Machine-learning estimates, not calculations

- Cmc21 Si2N2O(110) on F-43m CuCl(110): ML-predicted r²SCAN+rVV10 W_sep 0.84 J/m^2
- tetragonal Sr2TiO4(001)/tetragonal K2PdCl4(111) stack: ML-predicted r²SCAN+rVV10 W_sep 0.31 J/m^2
- bcc Cr(110)/tetragonal Nb3B2(111) stack: ML-predicted r²SCAN+rVV10 W_sep 4.39 J/m^2
- rhombohedral Ti5Al2C3(0001)/InSe(0001) [P63/mmc] stack: ML-predicted r²SCAN+rVV10 (remark: this method failed a lab check: work of separation) W_sep 2.37 J/m^2
- P6/mmm AlB2(0001) on P6/mmm ScB2(0001): ML-predicted r²SCAN+rVV10 W_sep 4.58 J/m^2
- cubic HfN(100)/bcc Na(100) stack: ML-predicted r²SCAN+rVV10 W_sep 0.58 J/m^2
- cubic ScAl3(100)/fluorite ThO2(111) stack: ML-predicted r²SCAN+rVV10 (remark: this method failed a lab check: work of separation) W_sep 1.15 J/m^2
- rhombohedral LaAlO3(10-14)/monoclinic LaTaO4(001) stack: ML-predicted r²SCAN+rVV10 W_sep 1.79 J/m^2
- I-42d AgGaTe2(110) on Fm-3m RbI(100): ML-predicted r²SCAN+rVV10 W_sep 0.18 J/m^2
- fcc Co(111)/rhombohedral Ni3Se2(10-11) stack: ML-predicted r²SCAN+rVV10 W_sep 2.27 J/m^2
- cubic ZrN(100)/hexagonal Co(10-11) stack: ML-predicted r²SCAN+rVV10 W_sep 2.68 J/m^2
- cubic V3Si(111)/hexagonal BN(0001) stack: ML-predicted r²SCAN+rVV10 (remark: this method failed a lab check: work of separation) W_sep 0.97 J/m^2
- bcc Na(110)/orthorhombic Rh2S3(010) stack: ML-predicted r²SCAN+rVV10 (remark: this method failed a lab check: work of separation) W_sep 1.6 J/m^2
- Fm-3m ThSe(100) on Pnma BaCu2Se2(100): ML-predicted r²SCAN+rVV10 (remark: this method failed a lab check: work of separation) W_sep 1.4 J/m^2
- Re(0001) bonded to Ti-terminated Mn5Si3-type Ti5Si3(0001): ML-predicted r²SCAN+rVV10 (remark: this method has passed no lab check, and failed one on pairs that react) W_sep 4.06 J/m^2
- I4/mmm Ba2ZrO4(001) on Pa-3 MgSe2(100): ML-predicted r²SCAN+rVV10 W_sep 0.44 J/m^2
- Pm-3m HoTl(100) on R-3m PtCoO2(0001): ML-predicted r²SCAN+rVV10 W_sep 5.92 J/m^2
- rhombohedral LaCuO3(01-12)/hexagonal PdTe(10-10) stack: ML-predicted r²SCAN+rVV10 W_sep 1.55 J/m^2
- Al(001) bonded to tugarinovite-type MoO2(−101): ML-predicted r²SCAN+rVV10 (remark: this method has passed no lab check, and failed one on pairs that react) W_sep 2.77 J/m^2
- P-62m TaN(11-20) on P63/mmc Ru(10-11): ML-predicted r²SCAN+rVV10 W_sep 3.46 J/m^2
- cubic VN(100)/orthorhombic Sr2In2O5(100) stack: ML-predicted r²SCAN+rVV10 (remark: this method failed a lab check: work of separation) W_sep 2.01 J/m^2
- fcc Pt(111)/tetragonal Nb5Se4(100) stack: ML-predicted r²SCAN+rVV10 W_sep 1.81 J/m^2
- I4/mmm TiGa3(101) on Pnma MoO3(100): ML-predicted r²SCAN+rVV10 (remark: this method failed a lab check: work of separation) W_sep 1.69 J/m^2
- F-43m YPtSb(110) on P-4m2 InGaP2(112) [zincblende (110)]: ML-predicted r²SCAN+rVV10 W_sep 1.26 J/m^2
- P213 RuSi(110) on Cmcm BaZnOS(110): ML-predicted r²SCAN+rVV10 W_sep 1.85 J/m^2
- tetragonal ZrSiS(001)/hexagonal Pt2B(0001) stack: ML-predicted r²SCAN+rVV10 W_sep 1.65 J/m^2
- tetragonal Ag2BaGeS4(100)/monoclinic GeS2(001) stack: ML-predicted r²SCAN+rVV10 W_sep 0.24 J/m^2
- trigonal TiS2(0001)/trigonal Nd2O2Se(0001) stack: ML-predicted r²SCAN+rVV10 W_sep 0.6 J/m^2
- cubic BAs(111)A/rhombohedral NaTmS2(0001) stack: ML-predicted r²SCAN+rVV10 W_sep 0.42 J/m^2
- cubic NiAl(110)/tetragonal K2PdCl4(100) stack: ML-predicted r²SCAN+rVV10 (remark: this method failed a lab check: work of separation) W_sep 0.25 J/m^2
- cubic LuS(100)/scheelite CaWO4(001) stack: ML-predicted r²SCAN+rVV10 (remark: this method failed a lab check: work of separation) W_sep 1.37 J/m^2
- orthorhombic FeSe2(010)/rhombohedral GeTe(11-20) stack: ML-predicted r²SCAN+rVV10 W_sep 0.51 J/m^2